All values below are estimates from a machine-learned model of what the named method would give, not calculations or measurements. Some random noise has been added.

This section concerns the Fe(110)/NiGe(011) (MnP structure) junction incorporating Cl at 7.5 atoms per nm² (remark: this method has passed no lab check, and failed one on pairs that react), whose relaxed separation energy per unit area in surrogate r²SCAN+rVV10 is about 0.39 J/m².
Going by surrogate r²SCAN+rVV10, the relaxed work of separation for AgMg(110) in contact with LaScO3(100) (orthorhombic perovskite structure) across an interface containing an amount of C equivalent to 0.42 ML (remark: this method failed a lab check: a work of adhesion's change between two substrates) should be 1.0 J/m².
The predicted separation energy per unit area (after relaxation, impurity kept on the side that minimizes the energy) for Au(001) bonded to CaWO4(001) (scheelite structure) with 1.0e15 atoms/cm² of Cl in between (remark: not checked against measurements), using surrogate r2SCAN meta-GGA, is 0.1 J/m².
For a layer of Ag(111) on a substrate of TaN-terminated Ta2N(-12-11) (ε-Fe2N structure) with 11.8 atoms/nm² of F sandwiched between them (remark: this method has passed no lab check, and failed one on pairs that react), the relaxed film-substrate work of separation at the surrogate r²SCAN+rVV10 level of theory is about 0.51 J/m².
Next is a layer of Ta(110) on a substrate of N-terminated Ta2N(-12-11) (ε-Fe2N structure) with Zr at 6.9 atoms per nm² sandwiched between them (remark: not checked against measurements), where surrogate r2SCAN meta-GGA puts the relaxed separation work (lower of the values for leaving the impurity on the film or on the substrate) at 2.9 J/m².
Within the surrogate r2SCAN meta-GGA approximation, the work of separation (relaxed separated slabs minus the joined interface, per unit area, with the impurity on its preferred side) for a layer of Cr(110) on a substrate of Y2SiO5(001) (X2 oxyorthosilicate structure) with Cl at 7.6 atoms per nm² sandwiched between them (remark: not checked against measurements) takes the value 0.21 J/m².
Note that the surrogate r²SCAN+rVV10 relaxed separation work (lower of the values for leaving the impurity on the film or on the substrate) for an interface holding C at a dose of 8.0e14 cm^-2 between Fe(110) and NiGe(210) (MnP structure) (remark: this method has passed no lab check, and failed one on pairs that react) is 2.1 J/m².
We consider the Co(0001)-on-Ta3N5(011) (pseudobrookite structure) interface carrying B at a coverage of 0.76 ML (remark: not checked against measurements), for which the surrogate r2SCAN meta-GGA relaxed separation work (lower of the values for leaving the impurity on the film or on the substrate) is 2.2 J/m².
We report the surrogate r2SCAN meta-GGA relaxed work of separation (cost per unit area of detaching the film, with the impurity on the more favourable face) for the Rh(111)/La2SiO5(100) (X1 oxyorthosilicate structure) interface after the addition of 9.5 atoms/nm² of Si (remark: not checked against measurements) as about 1.14 J/m².
In surrogate r2SCAN meta-GGA, the relaxed interfacial work of separation associated with Ru(0001) bonded to Si3N4(10-10) (β-silicon nitride structure) with 12.5 atoms of C per square nanometre in between (remark: not checked against measurements) is 2.31 J/m².
System: the K(110)/YB6(111) (calcium hexaboride structure) boundary decorated with 5.5e14 S atoms per square centimetre (remark: this method has passed no lab check, and failed one on pairs that react); functional: surrogate r²SCAN+rVV10; relaxed separation work (lower of the values for leaving the impurity on the film or on the substrate): about 0.9 J/m².
The surrogate r²SCAN+rVV10 value of the relaxed separation energy per unit area for a layer of CuZn(110) on a substrate of Ni2Si(210) (Co2Si structure) with Si at an areal density of 7.3 nm^-2 sandwiched between them (remark: this method has passed no lab check, and failed one on pairs that react) is about 2.4 J/m².
With surrogate r2SCAN meta-GGA, the relaxed separation work for an interface holding B impurities at 2.6e14 cm⁻² between Nb(110) and Ti-terminated Ti2AlN(0001) (211 MAX structure) (remark: not checked against measurements) is 4.88 J/m².
We consider a layer of Ir(111) on a substrate of YF3(111) (β-YF3 structure) with H at 0.56 monolayer coverage sandwiched between them (remark: not checked against measurements), for which the surrogate r2SCAN meta-GGA work of separation (relaxed, with the impurity staying on whichever surface gives the lower energy) is 0.0 J/m².
Estimated relaxed interfacial work of separation for Cu(111) on NiSi(011) (MnP structure) with an amount of C equivalent to 0.67 ML trapped beneath the film (remark: not checked against measurements) (surrogate r2SCAN meta-GGA): 1.6 J/m².
Note on an overlayer of W(110) on Ta-terminated TaN(0001) (tungsten carbide structure) with 6.2 atoms of S per square nanometre at the buried interface (remark: this method has passed no lab check, and failed one on pairs that react): work of separation after relaxation with surrogate r²SCAN+rVV10 is about 2.0 J/m².
